Estimated by a model fitted to DFT

Crystal & Symmetry & System & Functional & Result \\
\hline
tetragonal SrTiO3 & - & Fe_Sr-Na_i pair & surrogate HSE06 & binding energy (attraction positive) for Fe_Sr(+1) + Na_i(+1) → Fe_Sr–Na_i(+2) 0.23 eV \\
zinc-blende GaAs & F-43m & La_Ga-Mo_Ga pair & ML-HSE06 & binding energy (attraction positive) for La_Ga(0) + Mo_Ga(-1) → La_Ga–Mo_Ga(-1) 0.13 eV \\
alpha-Al2O3 & - & molybdenum atom occupying an aluminum site paired with tantalum in place of one aluminum atom & surrogate HSE06 & binding energy of the complex formed via Mo_Al(-1) + Ta_Al(-1) → Mo_Al–Ta_Al(-2) 1.55 eV \\
InGaZnO4 & P2/m & Ga_In-Te_O pair, an ordered alloy & ML-predicted HSE06 & reaction energy gain for Ga_In(0) + Te_O(+2) → Ga_In–Te_O(+2) 0.64 eV \\